Estimates, from a fitted model

The ML-estimated Young's modulus characteristic of Sc₀.₄₅Yb₁.₅₅Ge₂O₇ is 190 GPa.

Input parameters for Al0.736Ga0.064Co6.32W0.88 (Pm-3m): ML-estimated Young's modulus = 278 GPa

Assume the ML-estimated polycrystalline Young's modulus of Zr₂SnSi is 187 GPa.